Compound  Space group  System  Theory  Remark  Result
Sr2W2C5  C2/m  (111) surface  ML-DFT-r2SCAN  -  surface energy γ 0.92 J m⁻²
a-Hf0.8Y0.2O1.38N0.35/4H-SiC insulator-semiconductor interface  -  -  ML-r²SCAN with hybrid band edges  a learned potential made the glass; this method failed a lab check  electron tunneling barrier 0.30 eV
Cs2CuAgS8  No. 1  P substituting for S  ML-r²SCAN+rVV10 with HSE06 band edges  further charges may be stable  trap level E_t − E_v (0/1-) 1.08 eV
Fd-3m Bi2Ir2O7(111) deposited on P-3m1 CaMg2N2(0001)  -  -  ML-r²SCAN+rVV10  this method failed a lab check  work of separation 1.83 J m⁻²
AgPdNbO4  Imma  (120) surface, from the bulk band edges  ML-DFT-r2SCAN  -  ionization potential 5.33 eV
BaMg3(SeO3)4  No. 155  -  ML-DFT-r2SCAN  -  ΔE_f -1.82 eV/atom
Na3Mg2TcO6  No. 12  Mg-on-Na antisite defect  ML-r²SCAN with HSE06 band edges  further charges may be stable  trap level E_t − E_v (0/1-) 2.04 eV
Ca5Si7  No. 63  (010) facet  ML-RPBE  -  N adsorption energy (RPBE) -0.48 eV
SrWO4  P4/nbm  N on O's site  ML-DFT-HSE06  further charges may be stable  trap level E_t − E_v (1+/0) 1.93 eV
bromine in iridium at 500 K  -  -  ML-DFT-r2SCAN  -  free energy of solute segregation to grain boundaries -1.83 eV
SrYPt4Au2  No. 187  -  ML-DFT-r2SCAN  -  ΔE_f -0.77 eV/atom
NbRh/H-terminated diamond(001) Schottky junction  -  -  ML-DFT-r2SCAN  -  interface energy 2.37 J m⁻²
KBH4  P42/nmc  Ca on K's site  ML-r²SCAN with HSE06 band edges  further charges may be stable  trap level E_t − E_v (1+/0) 6.36 eV
Be2Zn2GaPd3  No. 38  -  ML-DFT-r2SCAN  -  free-carrier plasma frequency 5.90 eV
andalusite (Al2SiO5)  -  Zn substituting for Al  ML-DD-RSH-CAM  further charges may be stable  trap level E_t − E_v (1+/0) 1.33 eV
TiN/GaN(0001) Schottky junction  -  -  ML-DFT-r2SCAN  -  interface energy 1.12 J m⁻²